ML estimates for materials that may not exist (not first-principles results).

When P-3m1 SrZn2P2(0001) on R-3 CaPdF6(12-32) is calculated with ML-r2SCAN+rVV10 with HSE06 band edges, the valence band lineup (SrZn₂P₂ measured from CaPdF₆) is 3.5 eV.
We ran ML-r2SCAN+rVV10 on V2FeS5 [Cmcm] and found that its intraband plasma frequency is 0.8 eV.
When hexagonal Al₂Pd₄YZr [P6̄m2] is calculated with ML-r²SCAN, the compression modulus is 132 GPa.
When the (112̄4) hexagonal RuV₃Ta₂ surface [P6₃/mmc] is calculated with an ML model of the study of adsorption in HSE06+D4 (starting from r2SCAN+rVV10's structures), the HSE06-D4 adsorption energy of CO is -3.3 eV.